Neural-network predictions for real and hypothetical materials (not simulated directly).

La on Cd's site in CdTiO3 in R-3 was studied in ML-r²SCAN with HSE06 band edges (remark: further charges may be stable), where its transition level above valence band (+1/0) equals 3.93 eV.